Crystal & Symmetry & Case & Functional & Remark & Result \\
\hline
Mo3Pd4 & R-3, #148 & (01-12)-oriented surface & ML-r²SCAN+rVV10 & - & E_surf 2.47 J/m² \\
MnFe5B3 & P4/mbm, #127 & - & ML-r2SCAN & - & estimated bandgap energy 0.00 eV \\
Sc3RuS4 & Immm, #71 & neutral ruthenium monovacancy (VRu), under ruthenium-rich conditions & ML-r2SCAN & - & ΔEf -0.50 eV \\
amorphous Si28S61Se11 & - & - & an ML model of a learned potential & - & dens. 1.91 g/cm³ \\
Nb2CoCuSn2 & P3m1, #156 & - & ML-LDA & - & shear modulus 67 GPa \\
C5H7Br2FN2O & P2_1/c, #14 & - & ML-r²SCAN+rVV10 & - & mh* 5.4 m0 \\
interface between crystalline Hf3ZrN4 and a-ZrO2 & - & - & ML-r2SCAN & a learned potential made the glass & unrelaxed work of separation 2.94 J/m² \\
Yb3Ge5 on Ga2AsP(001) & - & - & ML-r²SCAN with HSE06 band edges & this method failed a lab check & n-type Schottky barrier 0.72 eV \\
HfIr3 contact to N-terminated diamond(100) & - & - & ML-r²SCAN with HSE06 band edges & this method failed a lab check & n-type Schottky barrier 3.32 eV \\
SrAl2C2 & I-43m, #217 & temperature: 300 & ML-r2SCAN & - & κL (avg., isotopically pure, 300 K, r2SCAN-BTE) 17.8 W/m·K \\
amorphous SiO2/HfO2 with an oxide layer of 75% V and 25% Zr & - & - & ML-r2SCAN & a learned potential made the glass; this method failed a lab check; the HfO2 is largely crystalline & threshold voltage shift ΔVth -0.192 V \\
Ca2Ga2O5 & Ima2, #46 & T = 300 K & ML-r2SCAN & - & isotopically pure κph 3.9 W/m·K \\
a-Sn44As19Se37 & - & - & ML-r²SCAN+rVV10 & a learned potential made the glass & dens. 5.49 g/cm³ \\
Ag3AuCl12 & P-1, #2 & - & ML-PBEsol+U & - & static dielectric constant ε0 7.4 \\
LiYHfS4 & Imma & S migration by the interstitial mechanism, path: the easiest & ML-HSE06 on a learned potential's paths & - & migration barrier 0.54 eV \\
Ga2CuSe2ClO & P2_1/c, #14 & (1 0 0)-oriented surface, from the bulk band edges & ML-r2SCAN & - & valence band maximum below the vacuum level 5.53 eV \\
Na5Cu3PdI6Br3 & C2/c, #15 & - & ML-r2SCAN & - & mh* 2.09 m0 \\
TiCd4SiO8 & P-31m, #162 & - & ML-r²SCAN+rVV10 & - & electron band mass 0.35 m0 \\
Ta6Mo5Mn & Immm, #71 & - & ML-r2SCAN & - & estimated bandgap energy 0.00 eV \\
LiB6C & Amm2, #38 & (1 2 0)-oriented surface & ML-r2SCAN & - & E_surf 2.81 J/m² \\
Sr2CuO2Cl & R-3m, #166 & - & ML-HSE06 & - & ion-clamped dielectric constant 3.21 \\
InAs0.8125Sb0.1875/GaAs0.25Sb0.75 on InAs(001) & - & - & ML-HSE06 + SOC & this method failed a lab check & valence band offset of the first layer with respect to the second layer -0.30 eV \\
CuTi2O5 & Cmcm & (130) surface & ML-r2SCAN & - & valence band maximum below the vacuum level 6.27 eV \\
CsSbCl4 & C2/m, #12 & - & ML-r2SCAN & - & high-frequency dielectric constant ε∞ (r2SCAN) 3.23 \\
NiSb(0001) with an InAs(110) overlayer, lattice match 4 & - & - & ML-r²SCAN+rVV10 & this method failed a lab check & work of separation 2.02 J/m² \\
Zr2Cu contact to GaN(0001) & - & - & ML-r²SCAN with HSE06 band edges & this method failed a lab check & n-type Schottky barrier 1.01 eV \\
Bi8Sb7AsO32 & Fmm2, #42 & (1 1 3)-oriented surface, from the bulk band edges & ML-HSE06 & - & valence band maximum below the vacuum level 7.60 eV \\
BaCa2AlO4Cl & I4/mcm & neutral Al vacancy, Al-rich & ML-r2SCAN & - & ΔEf 11.36 eV \\
RuSi2O6 & C2, #5 & - & ML-r2SCAN & - & electron band mass 12.4 m0 \\
R-3m PtCoO2(0001) on P213 RuSi(100) & - & - & ML-r²SCAN+rVV10 & this method failed a lab check & work of separation 5.61 J/m² \\
AlSb0.3125As0.6875–InP heterointerface on a (001) In0.3125Ga0.6875P substrate & - & - & ML-HSE06 + SOC & this method failed a lab check & conduction band offset of the second layer with respect to the first layer -0.09 eV \\
EuAmZr2O7 & Imma, #74 & - & ML-r²SCAN+rVV10 & - & shear modulus 88 GPa \\